Output of a DFT surrogate for possibly hypothetical materials (not simulated directly)

amorphous Y56Ba44 oxynitride with 26% N by ML-r2SCAN+rVV10 (remark: a learned potential made the glass) -> gravimetric density 5.18 g/cm3
V4MoS8 [P63/mmc, #194], (0001) facet by ML-BEEF-vdW, on RPBE's structures -> E_ads of CO (BEEF-vdW) -1.49 eV